Estimates, from a fitted model

Each compound, then its ML-estimated band gap [electron-volts]
Ba₀.₅Sr₀.₅TaNO₂ = 2.10
Mg3PCl3 = 3.92
Ba0.98Sr0.02ZrSe3 = 1.15
GeSe0.25S0.75 = 1.46
La2Ge2Te7 = 0.40
Cu₂Te₇As₄ = 0.65
Nd₁.₈₈Fe₀.₁₂SO₂ = 2.91
Ga1.9Ag0.32S2.68 = 2.86
AsCdOPr = 1.70
Tl2Rb0.91K0.09MoF6 = 2.79
YbV₂BiS₈ = 0.68
Pna2₁ Ga₀.₀₈Al₀.₉₂FeO₃ = 2.40
InSnAsS = 0.60
Cu₃NbS₃.₁Se₀.₉ = 2.41
P4/mmm TmIn₂BrO₄ = 3.27
NdMgAsO = 1.99